La2Cu12Al5 (space group R-3m)
functional: ML-DFT (r2SCAN)
interband imaginary permittivity ε″ at 1.5 eV: 22.8

Y2CrNaC (space group P4/mmm)
functional: ML-DFT (r2SCAN)
density of states at the Fermi energy: 0.397 per eV per atom

TiTa4S10 (space group R3m)
functional: ML-hybrid DFT (HSE06)
estimated fundamental gap including spin–orbit effects: 0.03 eV

Ca2Mg4MoWO12 (space group P3)
functional: ML-r2SCAN shifted to the HSE06 gap
constringence: 21.9